* BaCdHfTe4 (space group #40): ML-r2SCAN+rVV10 mean electron mass 0.60 m_e
* Co3Mn3V2O16 (space group Cm): ML-r2SCAN+U mean electron mass 9.1 m_e
* Be3ZrTi2O9 (space group #12): ML-DFT (r2SCAN) mean electron mass 2.01 m_e
* Rb3CuMn2Cl9 (space group C2/m): ML-r2SCAN+rVV10 mean electron mass 1.55 m_e
* Tl3Rh3Ta2S8 (space group #95): ML-r2SCAN+rVV10 mean electron mass 1.51 m_e
* K2LaYTe4 (space group #10): ML-r2SCAN+rVV10 mean electron mass 0.56 m_e
* Rb3Rh2H9 (space group P63/mmc): ML-DFT (r2SCAN) mean electron mass 1.41 m_e
* K2BaAuBO3 (space group P63/mmc): ML-DFT (r2SCAN) mean electron mass 0.64 m_e
* Na2BaW2O8 (space group #148): ML-DFT (r2SCAN) mean electron mass 3.4 m_e
* La9AlSn3S21 (space group #146): ML-DFT (r2SCAN) mean electron mass 2.20 m_e
* K2Rb4Ti2SiSe6O3 (space group P-1): ML-r2SCAN+rVV10 mean electron mass 6.7 m_e
* CaSr2Si3O9 (space group #2): ML-DFT (r2SCAN) mean electron mass 0.48 m_e